Estimates, from a fitted model

For each compound: ML-estimated highest phonon frequency [cm-1]; ML-estimated atomic volume Ω [Å³ per atom]; ML-estimated Debye temperature [kelvin]; ML-estimated coefficient of thermal conductivity [W/(m K)]; ML-estimated modulus of compression [GPa]
rubidium hexafluorophosphate (RbPF6) | 850 15.03 200 1.50 12.9
DyNbSe4 [I4_1/amd, no. 141] | 280 24.9 220 1.57 60
BaGd2GeO5 [P4/mbm] | 690 15.29 340 1.48 112
CrIS | 370 25.0 220 3.57 18.7
Li0.425Na0.075CoO2 | 710 9.43 460 5.7 120
Ni3Ti5 | 310 14.60 370 5.3 152
AuC2Fe | 1300 11.92 310 16.3 131
K2PdAu2 | 190 25.8 170 39.0 37.6
Lu2Se3 | 200 27.0 220 3.08 55
Ni0.01Pd0.99Se2 | 270 21.2 200 12.5 41.8
B4N | 1300 7.24 1400 95 213
ordered Zn2.5Cd0.5Sb2 | 180 24.2 200 1.53 50
Al2NiS4 | 520 18.37 350 4.49 52
Gd0.8Bi0.2F3 | 500 13.40 320 1.59 88
ordered Rb1.5Na0.5SeO4 | 910 17.35 260 1.20 29.3
AgF9Mn2Rb4 | 450 17.23 280 1.19 46.6
HfK2O3 | 680 17.56 320 2.41 58
MnO4P2 | 1100 13.32 390 3.47 52
Si0.95Pt0.05 | 470 18.14 530 22.4 103
MoO4 | 1100 15.38 240 3.25 19.3
Cd2Si | 210 21.9 270 7.4 63
NiS1.64Se0.36 | 460 15.88 380 4.28 86
Lu0.75Ba0.25Si2 | 410 19.10 360 16.0 81
In0.96Al0.04SbTe3 | 190 31.6 150 0.461 32.2